Surrogate-model predictions

Molybdenum hopping between interstitial positions in θ-Al₂O₃ (C2/m) (singly positive) was studied in surrogate HSE06, where its migration barrier equals 0.58 eV.

Within ML-r2SCAN, tungsten hopping between interstitial positions in SeZn (doubly positive) is found to have a migration barrier of 1.05 eV.